Estimated by a model fitted to DFT

[ML-r2SCAN+rVV10] KrF₂(101) on a Si(100) substrate: work of interfacial separation = 9.42 J/m^2
[ML-r2SCAN+rVV10] Immm Nb3B4(101) on Cmc21 K2Se3(110) (remark: this method failed a lab check: work of separation): work of interfacial separation = 2.32 J/m^2
[ML-r2SCAN+rVV10] In(101) on a CuBS₂(110) substrate (remark: this method failed a lab check: work of separation): work of interfacial separation = 0.45 J/m^2
[ML-r2SCAN+rVV10] TcP₃(100) on a RbAlF₄(100) substrate: work of interfacial separation = 0.45 J/m^2
[ML-r2SCAN+rVV10] P6222 NbSi2(0001) on Pm-3m ZrRh3(111): work of interfacial separation = 4.99 J/m^2
[ML-r2SCAN+rVV10] Fe(110) on a ZnSe(110) substrate (remark: this method failed a lab check: work of separation): work of interfacial separation = 1.78 J/m^2
[ML-r2SCAN+rVV10] Ag₃Sn(100) on a TiSi₂(010) (Cmcm) substrate: work of interfacial separation = 2.16 J/m^2
[ML-r2SCAN+rVV10] LaPb₃(111) on a PrH₂(111) substrate: work of interfacial separation = 1.13 J/m^2
[ML-r2SCAN+rVV10] NiGe(101) on a ScPt(110) substrate: work of interfacial separation = 2.66 J/m^2
[ML-r2SCAN+rVV10] HfIr₃(100) on an Ag₂SO₄(011) substrate (remark: this method failed a lab check: work of separation): work of interfacial separation = 2.32 J/m^2
[ML-r2SCAN+rVV10] LuS(100) on a MgCN₂(011̄2) substrate (remark: this method failed a lab check: work of separation): work of interfacial separation = 0.71 J/m^2
[ML-r2SCAN+rVV10] V₃S(110) on a ThNiSn(100) substrate (remark: this method failed a lab check: work of separation): work of interfacial separation = 2.19 J/m^2
[ML-r2SCAN+rVV10] CuGaTe₂(110) on a KPrS₂(101̄4) substrate: work of interfacial separation = 0.41 J/m^2
[ML-r2SCAN+rVV10] Cu(111) on an Y₂SiO₅(201̄) substrate (remark: this method failed a lab check: work of separation): work of interfacial separation = 0.98 J/m^2
[ML-r2SCAN+rVV10] TiTc(111) on a hexagonal CdS(0001)B substrate (remark: this method failed a lab check: work of separation): work of interfacial separation = 3.26 J/m^2
[ML-r2SCAN+rVV10] Ta₂AlC(0001) on an AlGaN₂(110) [wurtzite (10-10)] substrate (remark: this method failed a lab check: work of separation): work of interfacial separation = 3.91 J/m^2